A fitted model's guesses for known or invented materials (not calculations)

ZnSnSb2 (zinc tin antimonide) [I-42d, tetragonal], (110)-oriented surface, from the bulk band edges; ML-hybrid DFT (HSE06); IP 4.77 eV
FeB4 on ZnTe(110); ML-DFT (r2SCAN); areal energy density of the interface 1.87 J/m^2
Ru2Ga2InAl [Cmcm, orthorhombic]; ML-DFT (r2SCAN); heat of formation -0.36 eV/atom
Fe3Ga2In3VF18 [R-3m, rhombohedral]; ML-r²SCAN+U; electron effective mass m* 8.9 m_e
Ba2TiO4 [I4/mmm], Ba migration by the vacancy mechanism, charge: 2, path: the easiest; ML-HSE06 on a learned potential's paths; Em 1.97 eV
I4/mmm Dy2O2Te(103) on P4/nmm BiOI(001), fit 2; ML-r²SCAN+rVV10 with HSE06 band edges (remark: 4f levels left out); band offset VBM(Dy2O2Te) − VBM(BiOI) 2.39 eV
Zn3CdS4 [P63/m], S migration by the vacancy mechanism, charge: -2, path: the easiest; ML-HSE06 on a learned potential's paths; Em 1.38 eV
Sc(10-10)/single-layer MoSSe (Se side down); ML-r²SCAN+rVV10 with HSE06 band edges (remark: this method failed a lab check); n-type Schottky barrier 0.88 eV
Fm-3m Cu(111) on Pnma YF3(010); ML-r²SCAN+rVV10 with HSE06 band edges (remark: this method failed a lab check); n-type Schottky barrier 3.81 eV
In0.25Ga0.75As0.5625Sb0.4375/GaSb0.4375As0.5625 heterojunction, (001) orientation, at the in-plane lattice constant of GaAs; ML-HSE06 + spin-orbit coupling (remark: this method failed a lab check); band offset CBM(GaAs0.5625Sb0.4375) − CBM(In0.25Ga0.75As0.5625Sb0.4375) 0.17 eV
Pd8NiZnHf [R3m, rhombohedral]; ML-DFT (r2SCAN); free-carrier plasma frequency 3.36 eV
Na3OI [Pm-3m, cubic]; ML-DFT (r2SCAN); isotope-pure κph at T = 300 K, averaged over directions (BTE, r2SCAN) 2.29 W/mK
glassy (HfO2)0.693(La2O3)0.255(Ta2O5)0.052; ML-r²SCAN with HSE06's shift (remark: a learned potential made the glass; this method failed a lab check); estimated band gap energy by the Tauc method 5.28 eV
AlSb0.3125P0.6875/InP heterojunction, (001) orientation, at the in-plane lattice constant of GaAs; ML-HSE06 + spin-orbit coupling (remark: this method failed a lab check); band offset CBM(InP) − CBM(AlP0.6875Sb0.3125) -0.14 eV
Ag6Ge2ON2S [Pc, monoclinic]; ML-DFT (r2SCAN); B0 74 GPa
amorphous Si0.8Sc0.2O1.9/4H-SiC heterojunction; ML-r²SCAN with hybrid band edges (remark: a learned potential made the glass; this method failed a lab check); electron injection barrier 2.65 eV
MnTi2GeO6 [R3]; ML-r²SCAN+U and HSE06; static k value 38.8
PdS (palladium sulfide) [P42/m, tetragonal], (121)-oriented surface; ML-DFT (r2SCAN); IP 5.76 eV
FeYF6 [R-3, rhombohedral]; ML-r²SCAN+U, with HSE06's ε∞; static k value 7.1
Zn3P2 (zinc phosphide) [Ia-3, cubic], (111)-oriented surface; ML-r²SCAN+rVV10; IP 4.62 eV
Mo(110) on BAs(110) (zinc blende structure); ML-r²SCAN+rVV10 with HSE06 band edges; n-type Schottky barrier 1.40 eV
BP(001) contacted by Nb3Ge; ML-DFT (r2SCAN); areal energy density of the interface 1.07 J/m^2
Lu3Si/amorphous HfO2 stack; ML-DFT (r2SCAN) (remark: a learned potential made the glass); W_sep (unrelaxed) 3.93 J/m^2
TaO5Sb [Pnma, orthorhombic]; ML-DFT (r2SCAN); electron effective mass m* 0.57 m_e